{"compound": "orthorhombic Cu₃GaGe", "space_group": "Pmmn", "method": "ML-r²SCAN", "visible light transmittance of a 10 nm film [%]": 19.5}
{"compound": "Ca2HfRh4As3", "space_group": "P-4m2", "method": "ML-r²SCAN", "visible light transmittance of a 10 nm film [%]": 30.1}
{"compound": "tetragonal CuDy₂P₃Pt₄", "space_group": "P4̄m2", "method": "ML-r²SCAN", "visible light transmittance of a 10 nm film [%]": 32.7}
{"compound": "hexagonal BHfInV", "space_group": "P6₃mc", "method": "ML-r²SCAN", "visible light transmittance of a 10 nm film [%]": 22.8}
{"compound": "tetragonal B₂CNSi₂Sn₂Ta₈", "space_group": "P4/mmm", "method": "ML-r²SCAN", "visible light transmittance of a 10 nm film [%]": 21.4}
{"compound": "cubic Bi₃MgO₁₂Sr₄", "space_group": "Im3̄m", "method": "ML-r²SCAN", "visible light transmittance of a 10 nm film [%]": 84.2}
{"compound": "tetragonal CuMgSi₃", "space_group": "I4mm", "method": "ML-r²SCAN", "visible light transmittance of a 10 nm film [%]": 15.0}
{"compound": "tetragonal Ba₃₆Ca₂₄Sr₃Y₂", "space_group": "I4/mmm", "method": "ML-r²SCAN", "visible light transmittance of a 10 nm film [%]": 57.0}
{"compound": "tetragonal Co₄GaMn₂", "space_group": "P4mm", "method": "ML-r²SCAN", "visible light transmittance of a 10 nm film [%]": 22.1}
{"compound": "tetragonal Ga₄Pd₁₅Te", "space_group": "P4/mmm", "method": "ML-r²SCAN", "visible light transmittance of a 10 nm film [%]": 15.7}
{"compound": "IrCu5Ga6", "space_group": "Immm", "method": "ML-r²SCAN", "visible light transmittance of a 10 nm film [%]": 18.7}
{"compound": "tetragonal Pt₃SnTi", "space_group": "I4mm", "method": "ML-r²SCAN", "visible light transmittance of a 10 nm film [%]": 17.0}
{"compound": "monoclinic Al₁₂As₂Ca₄CrRh", "space_group": "C2/m", "method": "ML-r²SCAN", "visible light transmittance of a 10 nm film [%]": 19.5}
{"compound": "monoclinic MgNi₂Pt₂", "space_group": "C2/m", "method": "ML-r²SCAN", "visible light transmittance of a 10 nm film [%]": 21.4}
{"compound": "orthorhombic As₂MnNi₇", "space_group": "Cmce", "method": "ML-r²SCAN", "visible light transmittance of a 10 nm film [%]": 23.4}
{"compound": "orthorhombic AgGaY", "space_group": "Imm2", "method": "ML-r²SCAN", "visible light transmittance of a 10 nm film [%]": 33.4}
{"compound": "monoclinic Ba₂₄Ge₃Si₇SnY₂", "space_group": "Pm", "method": "ML-r²SCAN", "visible light transmittance of a 10 nm film [%]": 33.5}
{"compound": "monoclinic Ni₂PtTe₆", "space_group": "C2/m", "method": "ML-r²SCAN+rVV10", "visible light transmittance of a 10 nm film [%]": 24.0}
{"compound": "tetragonal Ga₃MgMn₄Sr₂", "space_group": "P4̄m2", "method": "ML-r²SCAN", "visible light transmittance of a 10 nm film [%]": 30.3}
{"compound": "orthorhombic PtTe₄Th₄", "space_group": "Amm2", "method": "ML-r²SCAN", "visible light transmittance of a 10 nm film [%]": 48.7}
{"compound": "BaCu2Al2", "space_group": "I4/mmm", "method": "ML-r²SCAN", "visible light transmittance of a 10 nm film [%]": 30.4}
{"compound": "Zr4InPd", "space_group": "P4/mcc", "method": "ML-r²SCAN", "visible light transmittance of a 10 nm film [%]": 25.6}
{"compound": "orthorhombic Ag₂BPd₅", "space_group": "Pbam", "method": "ML-r²SCAN", "visible light transmittance of a 10 nm film [%]": 28.6}
{"compound": "monoclinic Nb₁₁RuSr", "space_group": "C2/m", "method": "ML-r²SCAN", "visible light transmittance of a 10 nm film [%]": 17.6}